Values estimated by a neural network for known or invented materials.

At the ML-r2SCAN+rVV10 with HSE06 band edges level, the tetragonal PbTiO3(100)/monoclinic ZnAs2(100) interface shows a valence offset (film less substrate) of -1.97 eV.
According to ML-r2SCAN+rVV10 with HSE06 band edges, the trigonal CaMg2Bi2(0001)/cubic Si(110) interface has a valence offset (film less substrate) of 0.64 eV.
At the ML-r2SCAN+rVV10 with HSE06 band edges level, the SiC(110) (F-43m)/hexagonal SrAgP(10-10) interface shows a valence offset (film less substrate) of -1.71 eV.
At the ML-r2SCAN+rVV10 with HSE06 band edges level, the β-Li3Sb(110)/cubic Ge(100) interface shows a valence offset (film less substrate) of -0.32 eV.
According to ML-r2SCAN+rVV10 with HSE06 band edges, the body-centered cubic Ag3PO4(110)/spinel ZnCr2O4(100) interface has a valence offset (film less substrate) of 0.35 eV.
According to ML-r2SCAN+rVV10 with HSE06 band edges, the tetragonal BiOCl(001)/tetragonal InGaAs2(001) [zincblende (100)] interface, fit 2 has a valence offset (film less substrate) of -3.61 eV.
At the ML-r2SCAN+rVV10 with HSE06 band edges level, Pm-3m KMgF3(110) on I4/mmm Na2HgO2(001) shows a valence offset (film less substrate) of -5.40 eV.
According to ML-r2SCAN+rVV10 with HSE06 band edges, the cubic RbAu(110)/cubic Sc2O3(110) interface has a valence offset (film less substrate) of 2.86 eV.